Machine-learning estimates, not calculations

When the W₅Si₃(100)/ZnWO₄(010) interface is calculated with ML-estimated r²SCAN+rVV10 (remark: this method failed a lab check: work of separation), the work of separation (WoS) is 1.65 J m⁻².